Surrogate-model predictions

monoclinic HfO2, oxygen vacancy next to an extra, interstitial beryllium atom / ML-estimated HSE06 / binding energy (attraction positive) for v_O(+2) + Be_i(+2) → v_O–Be_i(+4): -0.74 eV